Neural-network predictions for materials that may not exist (not simulated directly):

cubic Cs2I6NaY (Fm-3m, No. 225), neutral V_Na, sodium-rich environment / ML-r2SCAN+rVV10 / formation energy 4.15 eV